Estimates, from a fitted model

Table. ML-estimated Debye θ [kelvin].
Ce2FeB10: 686
B3 Ni7 Sn4 (#176): 335
La0.7Ho0.3 (#166): 153
Ge7 Mn3: 383
Nb19.7Pd0.7Ru5.7Ge3.9: 385
As1 Ca1 O1 Tb1: 326
Au1 Ho1 Si1: 302
CaLuAsO: 307
LaPd4B12: 549
Br1 La1 Ni1 Te1 (#129): 192
Ir1 Ta1 Te5: 171
Mn2.15Ir4.75F0.25B2: 312
Na4Cu2IrCl6O13: 229
Pd1 Sb3: 210
P0.02Sb0.98: 206
Sb2Rh3S2: 277
B1 P1 Rh1: 434
Y2Ir0.47Fe0.53: 216
Ni1 Sb2 Se1: 237
Cl2 K4 O9: 274
Cu3 K1 O12 Ru4: 510
As2 Ni4 Pr1: 349
Fe2 Nb1 P1: 466
Sb1 Sn1 Sr1: 194
Hf3Ti2Ge3: 352
As1 La1 Mg1 O1 (#129): 362
Sr2NiTe0.1W0.9O6: 412
Bi1 Pt1 S1: 201
Eu5 Fe1 Tl3: 145
Fe1 La1 P1 S1: 343
Eu1 Ge12 Ti4: 391
O3 P1 Ta1 Ti1: 466